# Estimates from a network trained on simulations

Calculations on the (Ir_Ni + Ni_Ir) defect complex in Ni5Ir2Ga (Fmmm) (charge: 0) with ML-DFT (r2SCAN) yield a total energy change on exchanging the positions of two nearby atoms of -0.1 eV.

Calculations on W3Nb on top of ZrO2 with ML-DFT (r2SCAN) (remark: a learned potential made the glass) yield an unrelaxed Wad of 3.3 J/m^2.